Crystal; Theory; Remark; Electron barrier [eV]
monolayer MoSi2N4 on Pd(110); ML-r2SCAN+rVV10 with HSE06 band edges; this method failed a lab check; 0.4
single-layer HfSe2/RuAl(110); ML-r2SCAN+rVV10 with HSE06 band edges; this method failed a lab check; 0.3